Crystal & Space group & Method & Result \\
\hline
CaIn2 & Imma & ML-r²SCAN & plasma frequency 3.74 eV \\
Ti3PtC & Cmcm & ML-r²SCAN & plasma frequency 2.79 eV \\
PdCu9Au2 & P4/mmm & ML-r²SCAN & plasma frequency 6.80 eV \\
Cu8Au2Si & C2/m & ML-r²SCAN & plasma frequency 6.61 eV \\
Sc2Fe3Re4Ni6S20 & P-421m & an ML model of the bands' velocities (r²SCAN, with PBEsol's spin-orbit correction) & plasma energy in r2SCAN 0.52 eV \\
Ba4Pd2In3 & C2/m & ML-r²SCAN & plasma frequency 2.44 eV \\
Au5PtTe2 & R-3c & ML-r²SCAN+rVV10 & plasma frequency 3.99 eV \\
CaTaGe3 & P63/mmc & ML-r²SCAN & plasma frequency 3.21 eV \\
La4NiNBi & Cmcm & ML-r²SCAN & plasma frequency 2.01 eV \\
MnInSi & P4/nmm & ML-r²SCAN & plasma frequency 3.81 eV \\
MgIn2Si4Ge2 & Cm & ML-r²SCAN & plasma frequency 1.89 eV \\
Ag7MgB2 & C222 & ML-r²SCAN & plasma frequency 4.76 eV \\
ScAu2Sb & Cmcm & ML-r²SCAN & plasma frequency 3.82 eV \\
Mn8Zn3Cd21O32 & P42mc & ML-r²SCAN+U & plasma frequency 0.72 eV \\
Rh2P5 & Pbam & ML-r²SCAN & plasma frequency 2.42 eV \\
MnIrAsO6 & P-31c & ML-r²SCAN+U & plasma frequency 1.00 eV \\